Output of a DFT surrogate for materials that may not exist (not first-principles results).

We ran ML-r2SCAN on tetragonal ScCrV₂ in P4/mmm, No. 123 and found that its transverse acoustic velocity is 3.2 km/s.

We ran ML-r2SCAN on cubic Co₂ZnMg in Fm-3m, No. 225 and found that its spin polarization ratio at the Fermi energy (absolute value) is 19 %.

We ran ML-r2SCAN+rVV10 shifted to the HSE06 gap on BaBiBO4 in C2/m and found that its refractive index at 589 nm is 2.0.

We ran ML-r2SCAN on La17Ga4Ge9N33 in F-43m and found that its K/G is 2.3.

We ran ML-r2SCAN on rhombohedral In₂Cu₅Zn₂ in R-3m, No. 166 and found that its density of states at the Fermi energy is 0.27 per eV per atom.

We ran ML-r2SCAN+rVV10 on Rh4SnBi12 in Im-3 and found that its R(650 nm) is 63 %.

We ran ML-r2SCAN on hexagonal Zr₃NiYAuAl₃ in P-6, No. 174 and found that its highest plasma frequency ωp in any direction is 3.5 eV.

We ran ML-r2SCAN+rVV10 on monoclinic Cd₁₈H₁₂F₂O₂ in P2₁, No. 4 and found that its ρ is 6.6 g cm⁻³.

When La2GaVN in P4/mmm is calculated with ML-r2SCAN, the density of states at the Fermi level is 0.49 per eV per atom.

When PbFeI4 in I-4 is calculated with ML-r2SCAN+U+rVV10 shifted to the HSE06 gap, the predicted absorption onset relative to the band gap is 0.13 eV.

When tetragonal SrMg₂Au₂ in I4/mmm, No. 139 is calculated with ML-r2SCAN, the density of states at the Fermi level is 0.44 per eV per atom.

We ran ML-r2SCAN on ZrMnIr6 in P-6m2 and found that its K/G is 2.0.

We ran ML-r2SCAN on orthorhombic MgIrSi₂ in Cmcm, No. 63 and found that its Debye sound velocity vD is 3.5 km/s.

When monoclinic BiZnYbO₅ in P2₁/c, No. 14 is calculated with ML-r2SCAN+U shifted to the HSE06 gap, the birefringence Δn at long wavelengths is 0.07.

When monoclinic Sr₄InIr in P2/m, No. 10 is calculated with ML-r2SCAN, the inverse volume compressibility is 23 GPa.

We ran ML-r2SCAN on monoclinic Pd₆PtPb in C2/m, No. 12 and found that its ratio of absorption cross-section to particle volume for a small sphere suspended in water at wavelengths of 400 to 700 nm is 17 μm²/μm³.